Task: estimate the ML-r²SCAN result for ZrO₂ covered by ReSi (remark: a learned potential made the glass; this method failed a lab check).
Answer: Φ_m,eff 4.02 eV

Task: estimate the ML-r²SCAN result for SiO₂ covered by largely disordered CdHf (remark: a learned potential made the glass; this method failed a lab check).
Answer: Φ_m,eff 3.66 eV

Q: What does ML-r²SCAN give for ZrO₂ covered by Ba₃Lu (remark: a learned potential made the glass; this method failed a lab check)?
A: The Φ_m,eff is 3.55 eV.

Q: What does ML-r²SCAN give for SiO₂ covered by crystalline Hf₃MoN₄ (remark: a learned potential made the glass; this method failed a lab check)?
A: The Φ_m,eff is 4.76 eV.

Task: estimate the ML-r²SCAN result for ZrO₂ covered by Re₃Lu, with 4.5 interfacial O atoms per nm² (remark: a learned potential made the glass; this method failed a lab check).
Answer: Φ_m,eff 3.73 eV

Task: estimate the ML-r²SCAN result for Al₂O₃ covered by Nb₃Hf, with 7 interfacial O atoms per nm² (remark: a learned potential made the glass; this method failed a lab check).
Answer: Φ_m,eff 3.97 eV

Q: What does ML-r²SCAN give for ZrO₂ covered by largely disordered Hf₃Ni (remark: a learned potential made the glass; this method failed a lab check)?
A: The Φ_m,eff is 3.62 eV.

Task: estimate the ML-r²SCAN result for ZrO₂ covered by Cd₃Tc (remark: a learned potential made the glass; this method failed a lab check).
Answer: Φ_m,eff 3.87 eV

Task: estimate the ML-r²SCAN result for ZrO₂ covered by largely disordered NiTi (remark: a learned potential made the glass; this method failed a lab check).
Answer: Φ_m,eff 3.72 eV

Task: estimate the ML-r²SCAN result for SiO₂ covered by SbTi (remark: a learned potential made the glass; this method failed a lab check).
Answer: Φ_m,eff 4.35 eV

Task: estimate the ML-r²SCAN result for crystalline TiAlN2 on amorphous Al2O3 with 2 O/nm² between them (remark: a learned potential made the glass; this method failed a lab check).
Answer: Φ_m,eff 3.83 eV

Task: estimate the ML-r²SCAN result for Al₂O₃ covered by largely disordered Ta₃Ir (remark: a learned potential made the glass; this method failed a lab check).
Answer: Φ_m,eff 4.05 eV